Machine-learning estimates for real and hypothetical materials

amorphous Se$_{76}$Te$_{19}$Ti$_{5}$ was studied in ML-r²SCAN+rVV10 (remark: a learned potential made the glass), where its Young's modulus equals 15 GPa.
Within ML-r2SCAN meta-GGA, amorphous Ta$_{2}$O$_{5}$-Bi$_{2}$O$_{3}$-ZnO-TiO$_{2}$ (27 mol% Bi$_{2}$O$_{3}$, 23.8 mol% ZnO and 17.5 mol% TiO$_{2}$, balance Ta$_{2}$O$_{5}$) (remark: a learned potential made the glass) is found to have a static dielectric constant of 24.
Within ML-r2SCAN meta-GGA, germanium in cobalt at 900 K is found to have a free energy of segregation to grain boundaries of -0.3 eV.
hexagonal Hf$_{4}$AlBN$_{2}$ [P6$_{3}$/mmc, hexagonal] was studied in ML-r2SCAN meta-GGA, where its plasma energy in r2SCAN equals 3.6 eV.
K2LiSb [P63/mmc] was studied in ML-r²SCAN+rVV10, where its electron effective mass equals 0.20 electron masses.
Within ML-r2SCAN meta-GGA, monoclinic Ca$_{3}$Pm$_{2}$Sc$_{6}$PbS$_{16}$ [Cc, monoclinic] (remark: without LO-TO splitting) is found to have a highest zone-center phonon of 363 cm⁻¹.
Within ML-r²SCAN+D3, amorphous Ge27As18Si11Se44 (remark: a learned potential made the glass) is found to have a formation energy of -0.1 eV/atom.
Within ML-r²SCAN+rVV10, amorphous Hf$_{0.61}$Zr$_{0.27}$Ti$_{0.12}$O$_{2}$ (remark: a learned potential made the glass) is found to have a formation energy of -3.7 eV/atom.
Within ML-r²SCAN with HSE06 band edges, interstitial Pb in Sr9Ca17PbO27 [R3m] (in the growth that favours it most) (remark: further charges may be stable) is found to have a formation energy with Fermi level in mid gap of 5.7 eV.
In on Zn's site in AgZn3GaS5 [P1] was studied in ML-r²SCAN with HSE06 band edges (remark: further charges may be stable), where its transition level above valence band (+1/0) equals 2.7 eV.
Within ML-r2SCAN meta-GGA, orthorhombic AgZn$_{3}$InS$_{5}$ [C222$_{1}$, orthorhombic] is found to have a formation energy of -0.8 eV per atom.
cubic TbHg (100) deposited on hexagonal MoS$_{2}$ (0001) was studied in ML-r²SCAN+rVV10 with HSE06 band edges (remark: this method failed a lab check; 4f levels left out), where its electron barrier equals 0.5 eV.
orthorhombic Bi$_{2}$AlAsSe$_{3}$ [P222$_{1}$, orthorhombic] was studied in ML-r²SCAN+rVV10, where its static dielectric constant equals 28.
Within ML-r2SCAN meta-GGA, the (10-1) surface of SePdZn2 [P21/m] is found to have a work function of 4.6 eV.
Within ML-r²SCAN+rVV10, trigonal TeI(0001) surface [P$\bar{3}$m1, trigonal] is found to have an ionization energy of 5.9 eV.
cubic TiW (111) [bcc (111)] deposited on monoclinic CuNbO$_{3}$ (110) was studied in ML-r²SCAN+rVV10 with HSE06 band edges (remark: this method failed a lab check), where its electron barrier equals 0.4 eV.
Within ML-HSE06 hybrid DFT, a substitutional La impurity at the Ba site in monoclinic Ba$_{2}$Y$_{2}$O$_{5}$ [C2/m, monoclinic] (remark: further charges may be stable) is found to have a transition level above valence band (+1/0) of 4.4 eV.
Within an ML model of a learned potential, amorphous Si$_{0.8}$Ta$_{0.2}$O$_{x}$N$_{y}$ (N/(N+O) = 0.35) is found to have a density of 3.8 g/cm³.
Within ML-r2SCAN meta-GGA, tetragonal SrRhAuBi$_{2}$(103) surface [P4/nmm, tetragonal] is found to have a work function of 3.9 eV.
monolayer PtS2 on Re(10-10) was studied in ML-r²SCAN+rVV10 with HSE06 band edges (remark: this method failed a lab check), where its electron barrier equals 1.8 eV.
Within ML-r²SCAN+rVV10, orthorhombic Rb$_{6}$Sr$_{2}$MnTe$_{6}$ [Pmm2, orthorhombic] is found to have a bulk modulus of 18 GPa.
PbMgZnF6 [P-31c] was studied in ML-HSE06 hybrid DFT, where its electronic permittivity equals 2.4.
Within ML-r²SCAN+rVV10 with HSE06 band edges, monolayer GaTe on NiAl(110) (remark: this method failed a lab check) is found to have an electron barrier of 0.6 eV.
Within ML-r2SCAN meta-GGA, orthorhombic La$_{3}$PtZn$_{3}$ [Imm2, orthorhombic] is found to have a plasma frequency of 2.9 eV.